The following values are all machine-learning estimates of the named functional's results, rather than calculations or measurements. Some random noise has been added.

The ML-HSE overall cluster binding energy (all species neutral, positive when more stable than the fully separated parts) for the vacancy-dopant cluster TeP3V in diamond-cubic Ge (Fd-3m) is 6.67 eV.
The ML-HSE result for the binding energy of the added interstitial of diamond-cubic Ge (No. 227) containing an interstitial copper atom attached to the Si4V cluster (remark: all defects neutral) is about 3.7 eV.
Evaluating the E_b (neutral pair from neutral constituents, positive if bound) for an Au–Pt defect pair (Auᵢ–Pt_Si) in zinc-blende SiGe (ordered alloy) with ML-HSE gives 1.5 eV.
ML-HSE predicts the incremental binding energy (separate cluster and interstitial minus the combined complex, all neutral) for one scandium atom in an interstitial position added to the vacancy-dopant cluster InV in Si-I to be about 2.9 eV.
For the trapping energy (energy released when the neutral cluster binds one more neutral interstitial) of the scandium interstitial trapped by the vacancy-centred S3V cluster in diamond cubic Si (Fd-3m, No. 227), ML-HSE yields 2.5 eV.
